Surrogate-model predictions for known or invented materials (not calculations):

ML-r²SCAN predicts that CuAlZrS4 in I-4, no. 82 has a r2SCAN-calculated ε_inf of 6.5.
ML-r²SCAN gives KBeF3 (potassium trifluoroberyllate) in Cc, no. 9 (temp. 300 K) a monoisotopic lattice thermal conductivity of 1.2 W m-1 K-1.
ML-r²SCAN gives (La,Th)Ox-inserted amorphous SiO2/HfO2 (inserted cations: 75% La, 25% Th) (remark: a learned potential made the glass; this method failed a lab check; the HfO2 is largely crystalline) a shift in threshold voltage of -0.58 V.
ML-r2SCAN with HSE06 band edges gives AlN(0001) with a ZrB2 overlayer (remark: this method failed a lab check) a Schottky barrier height for electrons of 3.5 eV.
an ML model of the study of adsorption in HSE06 (starting from r2SCAN's structures) predicts that the (100) surface of Ba2Co2NiO6 in P21/c has an OH adsorption energy (HSE06) of 0.6 eV.
ML-r2SCAN+rVV10 gives B1 MgO(100) deposited on orthorhombic SrN6(001) (remark: this method failed a lab check) a work of separation W_sep of 0.4 J m⁻².
ML-r²SCAN gives TaNiPt4 in Cmmm, no. 65 a K0 of 263 GPa.
ML-HSE06 gives Sr2NbWO6 in P21/c, no. 14 a predicted electronic band gap of 0.8 eV.